These calculated values have been blurred a little, so none is exact

Compound, Space group, Case, Functional, Remark, Result
wurtzite gallium nitride, P6_3mc, "migration of the La_Ga–v_Ga pair, 3- charge state", approximate DFT (r2SCAN), -, 2D migration barrier in the (0 0 1) plane 2.51 eV
corundum alumina, R-3c, "palladium hopping between interstitial positions, neutral charge state", approximate hybrid DFT (HSE06), -, 2D migration barrier in the (0 0 1) plane 1.34 eV
bixbyite scandium oxide, Ia-3, "lithium hopping between interstitial positions, 1+ charge state", approximate hybrid DFT (HSE06), -, 3D migration barrier 0.28 eV
rutile tin dioxide, P4_2/mnm, "titanium hopping between interstitial positions, 4+ charge state", approximate DFT (r2SCAN), "The lowest form's or the saddle's largest moves, in the smaller cell and then in HSE06, add up to over 0.8 Å, so HSE06's value is less sure", migration energy barrier along the [0 0 1] direction 0.78 eV
Ge, Fd-3m, "K migration by the interstitial mechanism, diamond-cubic, charge +1", approximate DFT (r2SCAN), -, 3D migration barrier 1.25 eV
GeO2, P3121, "S migration by the vacancy mechanism, α-quartz, on O's site, paired with a vacancy of O, charge +2", approximate DFT (r2SCAN), -, migration energy barrier along the [0 0 1] direction 2.68 eV